BiInMg2 [P4/mmm] by ML-r2SCAN+rVV10 -> predicted VBM–CBM gap 0.00 eV
PdH2Pb2O8 [P21/c] by ML-r2SCAN+U -> predicted VBM–CBM gap 0.72 eV
Ta2CaCs2O7 [I4/mmm] by ML-r²SCAN -> predicted VBM–CBM gap 2.60 eV
Au8Ag2Fe8Ti5Sc [P-6m2] by ML-r²SCAN -> predicted VBM–CBM gap 0.00 eV